Estimates from a network trained on simulations.

With ML-DFT (r2SCAN), we obtain for Dy3O2Br5 (Pnma) a phonon contribution to the Helmholtz free energy (T = 1000 K) of -427 meV per atom. With ML-DFT (r2SCAN), we obtain for BaBPO5 (P3121) a phonon contribution to the Helmholtz free energy (T = 1000 K) of -146 meV per atom. Calculations on Ag3Cu3Gd2S8 (P-1) with ML-DFT (r2SCAN) yield a phonon contribution to the Helmholtz free energy (T = 1000 K) of -424 meV per atom. Calculations on AgLa3SiS7 (P63) with ML-DFT (r2SCAN) yield a phonon contribution to the Helmholtz free energy (T = 1000 K) of -362 meV per atom.